Compound & Symmetry & Case & Functional & Remark & Result \\
\hline
La2Ni3/AlGaN2(10-10) Schottky junction & - & - & ML-DFT-r2SCAN & - & interface energy 0.08 J/m² \\
Co7Sc3HfHo7C16 & No. 115 & - & ML-DFT-r2SCAN & - & plasma frequency 1.80 eV \\
Tl8FrCl & No. 166 & (0001)-oriented surface & ML-DFT-r2SCAN & - & surface energy 0.21 J/m² \\
ordered InAs0.5P0.5 & No. 115 & substitutional Mg on the In site & ML-DFT-HSE06 & further charges may be stable & transition level above valence band (0/-1) 0.02 eV \\